crystal & symmetry & theory & absorptive part of the interband relative permittivity at 1.25 eV \\
\hline
Y₆CP₂S₃ & C2/m, No. 12 & ML-r2SCAN & 1.1 \\